formula  space group  functional  result
rhombohedral Co2Zr5  R-3m, rhombohedral  ML-r²SCAN, quasi-harmonic to first order  mean linear thermal expansion coefficient at 300 K from r2SCAN 8 10⁻⁶/K
orthorhombic Co7Ni  Cmmm, orthorhombic  ML-r²SCAN, quasi-harmonic to first order  mean linear thermal expansion coefficient at 300 K from r2SCAN 11 10⁻⁶/K
monoclinic Ga2MgO6Ti  C2/c, monoclinic  ML-r²SCAN, quasi-harmonic to first order  mean linear thermal expansion coefficient at 300 K from r2SCAN 6 10⁻⁶/K
monoclinic MnZn4  Pm, monoclinic  ML-r²SCAN, quasi-harmonic to first order  mean linear thermal expansion coefficient at 300 K from r2SCAN 22 10⁻⁶/K
monoclinic strontium orthotitanate  P2_1/c, monoclinic  ML-DFT-r2SCAN  αV/3 at 300 K 11 10⁻⁶/K
tetragonal Ce4Ge9Mg3N15  I-4m2, tetragonal  ML-r²SCAN, quasi-harmonic to first order  mean linear thermal expansion coefficient at 300 K from r2SCAN 6 10⁻⁶/K
orthorhombic AgCu2  Imma, orthorhombic  ML-r²SCAN, quasi-harmonic to first order  mean linear thermal expansion coefficient at 300 K from r2SCAN 18 10⁻⁶/K
YSiAsO6  P312  ML-r²SCAN, quasi-harmonic to first order  mean linear thermal expansion coefficient at 300 K from r2SCAN 4 10⁻⁶/K
cubic magnesium germanide  Fm-3m, cubic  ML-DFT-r2SCAN  αV/3 at 300 K 15 10⁻⁶/K
hexagonal Al12Fe5Hf8Sc3  P6mm, hexagonal  ML-r²SCAN, quasi-harmonic to first order  mean linear thermal expansion coefficient at 300 K from r2SCAN 9 10⁻⁶/K
trigonal Cd4O3Sc6Sr2  P-3m1, trigonal  ML-r²SCAN+U  αV/3 at 300 K 14 10⁻⁶/K
hexagonal AlFK3Na3O4  P6_3mc, hexagonal  ML-r²SCAN, quasi-harmonic to first order  mean linear thermal expansion coefficient at 300 K from r2SCAN 23 10⁻⁶/K
cubic lanthanum monohydride  Fm-3m, cubic  ML-r²SCAN, quasi-harmonic to first order  mean linear thermal expansion coefficient at 300 K from r2SCAN 11 10⁻⁶/K
rhombohedral AlNi2Sn  R3, rhombohedral  ML-DFT-r2SCAN  αV/3 at 300 K 13 10⁻⁶/K
monoclinic GaGe2Na6  C2/m, monoclinic  ML-DFT-r2SCAN  αV/3 at 300 K 35 10⁻⁶/K
rhombohedral AcGaO3  R32, rhombohedral  ML-r²SCAN, quasi-harmonic to first order  mean linear thermal expansion coefficient at 300 K from r2SCAN 9 10⁻⁶/K
monoclinic Ag2InSe3  Cc, monoclinic  ML-r²SCAN, quasi-harmonic to first order  mean linear thermal expansion coefficient at 300 K from r2SCAN 6 10⁻⁶/K
orthorhombic CaO5S2  Pbcn, orthorhombic  ML-DFT-r2SCAN  αV/3 at 300 K 15 10⁻⁶/K
YLiO2  R-3  ML-DFT-r2SCAN  αV/3 at 300 K 11 10⁻⁶/K
CdTe  F-43m  ML-r²SCAN+rVV10  αV/3 at 300 K 4 10⁻⁶/K
hexagonal CrGeZr  P-62m, hexagonal  ML-r²SCAN, quasi-harmonic to first order  mean linear thermal expansion coefficient at 300 K from r2SCAN 10 10⁻⁶/K
Cs2NaCoF6  Fm-3m  ML-r²SCAN, quasi-harmonic to first order  mean linear thermal expansion coefficient at 300 K from r2SCAN 30 10⁻⁶/K
rhombohedral Ni17S18  R-3m, rhombohedral  ML-DFT-r2SCAN  αV/3 at 300 K 11 10⁻⁶/K
Fe3O4  Imma  ML-r²SCAN, quasi-harmonic to first order  mean linear thermal expansion coefficient at 300 K from r2SCAN 7 10⁻⁶/K